A fitted model's guesses for possibly hypothetical materials (not calculations).

- LaMgSbO (space group P4/nmm): ML-r2SCAN shifted to the HSE06 gap n_o(589 nm) 3.39
- CuMg₁₄O₁₆Zn (space group P4/mmm): ML-r2SCAN shifted to the HSE06 gap n_o(589 nm) 1.78
- Ag₂InO₄Y (space group P3̄m1): ML-r2SCAN shifted to the HSE06 gap n_o(589 nm) 2.24
- Be₃CaK₆Li₂Te₁₆Ti₄ (space group I4̄2m): ML-r2SCAN+rVV10 shifted to the HSE06 gap n_o(589 nm) 3.22
- Sr3Y2P4 (space group R3): ML-r2SCAN+rVV10 shifted to the HSE06 gap n_o(589 nm) 3.53
- Mg2F3MoS8 (space group R-3m): ML-r2SCAN shifted to the HSE06 gap n_o(589 nm) 2.75
- Mn₂S₈Sc₃Ti (space group R3̄m): ML-r2SCAN shifted to the HSE06 gap n_o(589 nm) 2.94
- CoO₆SbTi (space group P4bm): ML-r2SCAN+U shifted to the HSE06 gap n_o(589 nm) 2.37
- AgCe₃GeS₇ (space group P6₃): ML-r2SCAN shifted to the HSE06 gap n_o(589 nm) 2.50
- GeIn₁₄Mg₉S₃₂ (space group R3m): ML-r2SCAN+rVV10 shifted to the HSE06 gap n_o(589 nm) 2.57
- As₃RbTe₃Zn (space group P6̄m2): ML-r2SCAN+rVV10 shifted to the HSE06 gap n_o(589 nm) 4.27
- Rb2BaCr2O8 (space group R-3m): ML-r2SCAN shifted to the HSE06 gap n_o(589 nm) 1.98